## amorphous Si<sub>x</sub>Hf<sub>1−x</sub>O<sub>2</sub> (x = 0.6)/GaAs heterojunction
ML-r²SCAN with hybrid band edges results
remark: a learned potential made the glass; this method failed a lab check
conduction band offset (CBO, Si<sub>0.6</sub>Hf<sub>0.4</sub>O<sub>2</sub> relative to GaAs): 3.11 eV

## tetragonal Hf<sub>8</sub>C<sub>3</sub>N<sub>5</sub> (I-42m, no. 121), (321) facet
ML-r2SCAN results
WF: 2.61 eV

## ML TiS<sub>3</sub> contacted by ZrSiSe
ML-r²SCAN+rVV10 with HSE06 band edges results
remark: this method failed a lab check
barrier height Φ<sub>Bn</sub>: 0.35 eV

## amorphous Ge–As–S (21 at.% Ge, 60 at.% As and 19 at.% S)
ML-r²SCAN+rVV10 results
remark: a learned potential made the glass
ΔE<sub>f</sub>: 0.02 eV atom⁻¹